## ordered Ba₁.₅Sr₁.₅Cu₂Te₃O₃ [C2, No. 5]
ML-DFT (r2SCAN) results
DOS at EF: 0.195 per eV per atom

## AuAlO2 [R-3m], at 300 K
ML-DFT (r2SCAN) results
percentage contribution of tunneling to thermal conductivity: 0.2